Machine-learning estimates, not calculations

* Zn(0001) on V-ended V3Si(001) (A15 structure): ML-predicted r2SCAN+rVV10 (remark: this method has passed no lab check, and failed one on pairs that react) work of separation 3 J/m²
* film of LuN(100) on MgWO4(110): ML-predicted r2SCAN+rVV10 work of separation 1 J/m²
* film of SrPd2(111) on GaAsO4(01-12): ML-predicted r2SCAN+rVV10 (remark: this method failed a lab check: work of separation) work of separation 1.8 J/m²
* Tl(0001) deposited on M′-fergusonite-type YTaO4(010): ML-predicted r2SCAN+rVV10 (remark: this method failed a lab check: a work of adhesion's change between two substrates) work of separation 0.5 J/m²
* Hf(0001) deposited on Ca-terminated orthorhombic perovskite-type CaZrO3(010): ML-predicted r2SCAN+rVV10 (remark: this method failed a lab check: a work of adhesion's change between two substrates) work of separation 1.8 J/m²
* film of TaSi2(10-10) on cubic C(110): ML-predicted r2SCAN+rVV10 (remark: this method failed a lab check: work of separation) work of separation 4.4 J/m²
* film of Ru(10-10) on Ta2AlC(0001): ML-predicted r2SCAN+rVV10 work of separation 6.4 J/m²
* P63/mmc Be(10-10) on P42/mnm MgF2(101): ML-predicted r2SCAN+rVV10 (remark: this method failed a lab check: work of separation) work of separation 0.7 J/m²
* film of Ag(111) on LaBr3(10-10): ML-predicted r2SCAN+rVV10 (remark: this method failed a lab check: work of separation) work of separation 0.4 J/m²
* Ir(111) deposited on zircon-type YVO4(100): ML-predicted r2SCAN+rVV10 (remark: this method failed a lab check: a work of adhesion's change between two substrates) work of separation 1 J/m²
* film of Cu3NbS4(110) on TmNiSb(110): ML-predicted r2SCAN+rVV10 work of separation 1.4 J/m²
* film of SnWO4(010) on InGaN2(010) [wurtzite (10-10)]: ML-predicted r2SCAN+rVV10 work of separation 1.1 J/m²